Estimates, from a fitted model

Table. ML-estimated bandgap [electronvolts].
Rb0.24Cs0.76NiI3, 1.47
BiOBr0.55I0.45, 1.86
Cs2NaLaI6, 4.00
Er2Cd2O5, 3.41
MoS1.7O0.3, 1.82
Er3Mg0.5Si0.8Ge0.2S7 (P6_3, #173), 2.70
Co(NCSe)2, 2.91
Cu0.5GePb1.75S3.2O0.8, 1.64
Ti0.78Sn0.22O2, 3.15
Rb4Sn3PdI12, 1.34
NaInS0.1Se1.9, 2.62
Ti0.99V0.01O2, 3.18
Ge2H6S, 5.05
Mg3Sb6Se10I, 1.20
Cu1.69Bi0.31O, 1.54
K9SbP4S16, 2.87
CdPrCuS3, 2.05
Mg1.07Ga0.485Fe1.455O4, 2.09
K2P2RhS6, 2.16
BiOBr0.33I0.67, 1.82
Rb0.05Cs0.95Tl0.84Cl3, 2.55
BaIn2GeSe6, 2.11
Ag2GeF2(SeO3)2, 3.31
BaCd3Se4, 2.08